Estimates, from a fitted model

Columns: ML-estimated band gap [eV]; ML-estimated thermal conductivity [W/(m K)]; ML-estimated enthalpy of formation ΔH_f [eV/atom]; ML-estimated atomic volume [Å³]
Cs2AgEuBr6 = 2.04 0.55 -1.77 35
monoclinic BaSi(AsO4)2 (space group C2/m) = 5.37 3.71 -2.30 13.4
PbMo0.75Cr0.25O4 = 2.91 1.28 -1.74 14.9
CrCl0.04Br2.96 = 1.57 1.33 -1.04 26
Cd0.25Hg0.75Cl2 = 4.27 0.51 -0.90 27
Sc0.94V0.06NiSb = 0.33 6.2 -0.91 18.6
monoclinic Bi4Pb7O13 (space group C2/m) = 2.48 1.44 -1.16 18.8
InCuGeS4 = 2.22 2.09 -0.58 22
Li3GaSeS2 = 3.58 2.67 -1.31 19.0
Nd3WCl0.12F2.88O6 = 3.82 1.59 -3.52 13.5
In2Zn0.95Pd0.05Te4 = 1.32 1.75 -0.45 33
ZnEuSbCl = 1.19 1.43 -1.34 27
cubic Ge0.39Mg0.61Ga2O4 (space group Fd-3m) = 4.82 5.1 -2.35 10.5
Ge2Ag2P2S11 = 2.72 0.93 -0.35 22
FeSi4P3.4As0.6 = 1.13 7.0 -0.35 16.1
EuSm2Se4 = 1.49 1.20 -2.19 27
Ba3InS3.84ClO0.16 = 3.43 0.88 -2.11 28
Ag4GeS3 = 1.56 0.300 -0.21 21
dibromine monoxide = 2.07 1.73 -0.01 25
Lu2CuO4 = 1.64 6.1 -2.97 11.9
NaNb2AsS10 = 1.75 1.40 -0.70 23
ZnGa2S3.3Te0.7 = 3.01 3.00 -0.90 23
Eu2Zn0.4Cd0.6Sb2 = 0.55 0.88 -0.96 30
CsSi2N3 = 4.83 10.2 -1.20 13.6